crystal; symmetry; theory; imaginary part of the interband dielectric function at 1.25 eV
GaPdCu4; F-43m; ML-r2SCAN meta-GGA; 15.9